Learned estimates of DFT results for possibly hypothetical materials.

| Crystal | Symmetry | Case | Functional | Remark | Formation energy with the Fermi level at midgap [eV] |
|---|---|---|---|---|---|
| orthorhombic barium titanium oxide (Ba3Ti2O7) | Fmm2 | Co(Ba), in the growth that favours it most | ML-r²SCAN with HSE06 band edges | further charges may be stable | 1.92 |